Learned estimates of DFT results for real and hypothetical materials (not calculations):

[ML-HSE06] Mn2GeO4 (Fd-3m): electronic dielectric constant = 3.85
[ML-r²SCAN+rVV10] amorphous Zn28In26Ga23Si23 oxide (remark: a learned potential made the glass): E_form = -2.10 eV per atom
[ML-r2SCAN] hexagonal Ag (metallic silver) (P6₃/mmc, No. 194), isolated Fe impurity: impurity solution energy relative to its pure element = 1.22 eV
[ML-HSE06 with spin–orbit coupling] In₀.₆₈₇₅Al₀.₃₁₂₅P–AlAs₀.₆₈₇₅P₀.₃₁₂₅ heterointerface on a (001) InP substrate (remark: this method failed a lab check): electron barrier from In₀.₆₈₇₅Al₀.₃₁₂₅P into AlAs₀.₆₈₇₅P₀.₃₁₂₅ = -0.23 eV
[ML-r²SCAN+rVV10] tetragonal HgNaKTe₂ (I4̄m2, No. 119): predicted band gap = 0.66 eV
[ML-r²SCAN+rVV10 with HSE06 band edges] interface between Pd(001) and A-type sesquioxide-type La₂O₃(0001): Schottky barrier to the conduction band = 2.79 eV
[ML-HSE06] orthorhombic Zn₂GeSe₄ (Pnma, No. 62), germanium-on-selenium antisite (Ge_{Se}) (remark: further charges may be stable): acceptor level (0/1−) above Ev = 1.62 eV
[ML-r2SCAN] Sb₃Pd electrode on a-HfO₂, with 4.5 O/nm² at the interface (remark: a learned potential made the glass; this method failed a lab check): EWF = 5.19 eV
[ML-r²SCAN+rVV10 with HSE06 band edges] interface between K(110) and Ti-terminated tetragonal perovskite-type PbTiO₃(100): Schottky barrier to the conduction band = 0.15 eV
[ML-DD-RSH-CAM] orthorhombic SnCdCu₂Se₂S₂ (Fmm2, No. 42), nitrogen replacing selenium (N_{Se}) (remark: further charges may be stable): acceptor level (0/1−) above Ev = 0.78 eV
[ML-r2SCAN] monoclinic C₁₇H₁₈O₄S (P2₁, No. 4): electronic dielectric constant = 2.74
[ML-r²SCAN+rVV10 with HSE06 band edges] interface between Ni(001) and cubic perovskite-type KMgF₃(110): Schottky barrier to the conduction band = 3.37 eV
[ML-r²SCAN+rVV10] ScAs(100) [Fm3̄m] on top of PtSn₂(111) [Fm3̄m] (remark: this method failed a lab check): W_sep = 0.85 J/m^2
[ML-HSE06 with spin–orbit coupling] MgSe–Al₀.₃₇₅Ga₀.₆₂₅Sb heterointerface on a (001) ZnTe substrate (remark: this method failed a lab check): hole barrier from MgSe into Al₀.₃₇₅Ga₀.₆₂₅Sb = -2.26 eV
[ML-r2SCAN] hexagonal Al (aluminium) (P6₃/mmc, No. 194), isolated Mn impurity: impurity solution energy relative to its pure element = -0.52 eV
[ML-r2SCAN] tetragonal ScB (scandium monoboride) (I4₁/amd, No. 141): G-modulus = 90 GPa